Approximate values: calculated results with some random noise added.

Approximate r2SCAN | Ag(i) diffusion in ordered zinc-blende Si0.5Ge0.5 (singly positive) | migration barrier (in all three dimensions) | 0.46 eV
The approximate r2SCAN functional places the top of the highest hop in which the guest moves for diffusion of the Te(As)-Va(As) complex in aluminum arsenide (AlAs) (net charge 0) at about 2.73 eV.
For Sb in place of Ge at the interface of GaAs on Ge(001) (1.55×10¹⁴ per cm²), the segregation energy (from the interior of Ge) expected from approximate r2SCAN is -0.03 eV.
We consider indium replacing silicon at site 4 (surrounded by 1 Ti and 4 Si) in atomic plane 4 of sample 11 of an amorphous Ti0.50Si0.50 contact on silicon, for which the approximate r²SCAN (VASP, relaxed, spin orbit: False) segregation energy from the bulk is about -1.3 eV.
In this work, the electron barrier for a-Al0.5Zr0.5O1.07N0.46 on top of GaN (remark: a learned potential made the glass; this method failed a lab check: barrier for electrons) at the approximate r²SCAN with hybrid band edges level is about 1.07 eV.
For a system consisting of In2Se3-tet on SnSe, the approximate r²SCAN+rVV10 with HSE06 band edges electron barrier from the lower sheet into the upper is -0.70 eV.
The approximate r²SCAN+rVV10 with HSE06 band edges prediction for the conduction offset (film less substrate) of the SnO2(101) (P4_2/mnm)/HfSiO4(110) (I4_1/amd) interface is about -4.49 eV.
The approximate r²SCAN+rVV10 with HSE06 band edges result for the conduction offset (film less substrate) of the B6As(0001) (R-3m)/SrN2O6(111) (Pa-3) interface is -0.77 eV.
With the approximate r²SCAN+rVV10 functional, the work of separation for Mg2Sn(110) (Fm-3m)/LaNbO4(110) (C2/c) works out to about 1.05 J/m².
As for a hydrogen interstitial defect next to a hydrogen interstitial defect in hafnon (hafnium orthosilicate), the binding energy (positive if they attract) (Fermi level at the valence band's top) with approximate HSE06 comes out at about -0.36 eV.
Method: approximate r2SCAN; property: unrelaxed work of separation; structure: crystalline Nb3HfN4 on an a-HfO2 substrate, interfacial oxygen 2 nm⁻² (remark: a learned potential made the glass); value: about 3.8 J/m².
Checked the approximate r2SCAN migration barrier (in all three dimensions) for diffusion of the Mg(Co)-Va(Co) complex in hcp cobalt and got about 0.84 eV.
In the approximate HSE06 description of a sulfur substitutional next to a magnesium substitutional in diamond (carbon), the metastable transition level below conduction band (0/-1) is about -0.02 eV.
